Note: every value here is a machine-learned estimate of the named method's result; none was calculated or measured. Some random noise has been added.

Using estimated DFT-HSE06, we find that the sequential binding energy (energy with which the preformed neutral cluster holds one further neutral interstitial) for the Ga3V cluster in diamond cubic elemental silicon after capturing interstitial Mo is 1.8 eV.
With estimated DFT-HSE06, the E_bind (neutral defects, positive if bound) for the Be–vacancy complex (Be_{Si}–V_{Ge}) in zinc-blende SiGe (alloy with ordered site occupancy) is 0.7 eV.
For a single Ag interstitial at the buried interface of amorphous Hf2La2O7-covered Si(100) (remark: an idealized interface; a learned potential made the glass), the segregation energy (energy change on moving the dopant from inside the semiconductor to its most stable interface site) at the estimated DFT-r2SCAN level of theory is -1.8 eV.
Within the estimated DFT-HSE06 approximation, the E_b (neutral pair from neutral constituents, positive = bound) for a titanium–lithium defect pair (Ti(Ga)–Li(Ga)) in alpha-GaN takes the value 3.41 eV.
The short answer is that the estimated DFT-r2SCAN relaxed film-substrate work of separation for CdF2(111) (fluorite type) coated with Pd(001), with 2.4 H atoms per square nanometre at the boundary (remark: not checked against measurements) is about 0.64 J/m².
In the case of Pt_i-Br_N in alpha-GaN, the binding energy (positive if they attract) (between neutral defects) from estimated DFT-HSE06 is 1.1 eV.
For the Pt(001)/PdCoO2(01-12) (delafossite type) interface after the addition of Cr impurities at 4.4e14 cm⁻² (remark: not checked against measurements), the relaxed work of separation (cost per unit area of detaching the film, with the impurity on the more favourable face) expected from estimated DFT-r2SCAN is about 1.9 J/m².
